Estimates, from a fitted model

# ML-estimated highest optical phonon frequency [cm⁻¹]; ML-estimated incompressibility [GPa]; ML-estimated melting point T_m [kelvin]; ML-estimated Young's modulus [GPa]; ML-estimated formation enthalpy [eV atom⁻¹]
Rb$_{1.75}$Cs$_{0.25}$MnF$_6$ = 628, 19, 830, 22.0, -2.87
NaSr$_{11}$Mn$_6$IO$_{27}$ = 749, 110, 1800, 143, -2.55
HTa(GeO$_3$)$_3$ = 1565, 69, 1400, 99, -2.10
La3SnBrN4 = 653, 90, 1700, 120, -1.45
Au$_2$Si = 295, 130, 990, 88, -0.05
C$_2$CoK = 1665, 40, 1200, 52, 0.13
V$_2$Se$_2$O$_{11}$ = 1038, 39, 730, 80, -1.43
CsTeCN = 2231, 12, 540, 13.2, -0.27
GeSb$_2$S$_4$ (R$\bar{3}$m) = 325, 34, 860, 48.2, -0.32
Pb$_{0.4747}$Ge$_{0.0413}$Cd$_{0.398}$Sr$_{0.085}$F$_2$ = 433, 63, 1000, 58, -2.54
CaO$_6$ = 1354, 25, 590, 34.0, -0.84
Sr3N0.8832Rb0.0368O0.06Sb = 288, 50, 1700, 89, -1.13
MgZrP$_2$O$_8$ = 1181, 100, 1700, 160, -3.06
Eu3LuO6 = 613, 140, 2500, 158, -3.60
Nd$_4$Mo$_2$O$_{11}$ = 830, 120, 2000, 133, -3.12
BaZn$_2$N$_2$ = 507, 90, 1500, 133, -0.46